Estimated by a model fitted to DFT

* alpha-Al2O3, Si in place of one Al atom paired with substitutional Sn on the Al sublattice: surrogate HSE06 neutral binding energy 2.65 eV